Machine-learning estimates, not calculations

Formula	Space group	System	Functional	Result
zinc-blende BN	-	nitrogen-vacancy-assisted migration of nitrogen-site selenium, +2 charge state	estimated r2SCAN	migration barrier 7.54 eV
w-AlN	-	Fe_Al-Ca_Al associate	ML-HSE06	binding energy (positive means attraction) for neutral pair from neutral constituents 0.44 eV
HfO2	Pca21	W_Hf-Ti_Hf associate	estimated HSE06	binding energy (positive means attraction) for Ti_Hf⁰ + W_Hf⁺ → (Ti_Hf–W_Hf)⁺ 0.19 eV
cubic GaSb	-	Cl_i-Ca_Ga associate	estimated HSE06	binding energy (positive means attraction) for Fermi energy at the conduction band edge 0.12 eV
zinc-blende AlAs	-	B_i migration, neutral	ML-estimated r2SCAN	migration barrier 0.66 eV
rutile SnO2	P42/mnm	P_Sn-Al_Sn associate	estimated HSE06	binding energy (positive means attraction) for Al_Sn⁺ + P_Sn⁺ → (Al_Sn–P_Sn)²⁺ 0.4 eV
zircon-type HfSiO4	-	oxygen-vacancy-assisted migration of oxygen-site tellurium, +2 charge state	surrogate HSE06	migration barrier 3.53 eV
zinc-blende SiC	-	Ni_i-Al_Si associate	ML-estimated HSE06	binding energy (positive means attraction) for Fermi energy at mid-gap 0.69 eV